Estimates, from a fitted model

Each compound, then its ML-estimated longitudinal speed of sound [m/s]
Mn0.9639Pb0.1071Cu0.02Zn0.009Te: 3400